Crystal & Space group & Method & Estimated bandgap energy [eV] \\
\hline
Li₃Mg₂O₈ & Cmce & ML-HSE06 hybrid DFT & 2.32 \\
NaCaAsO4 & Cmcm & ML-HSE06 hybrid DFT & 5.51 \\
SrNiGe & C2/m & ML-HSE06 hybrid DFT & 0.00 \\
CaTiO3 & P-1 & ML-DD-RSH-CAM with spin-orbit coupling & 7.70 \\
Ga7Sc3Ti3O21 & Cm & ML-HSE06 hybrid DFT & 4.52 \\
AlTaO4 & C2/c & ML-HSE06 hybrid DFT & 5.53 \\
Rb₁₁Cu₄Nb₅Te₂₀ & P1 & ML-HSE06 hybrid DFT & 1.53 \\
Mg₂SnTe₂I₂ & R3̄m & ML-HSE06 hybrid DFT & 1.45 \\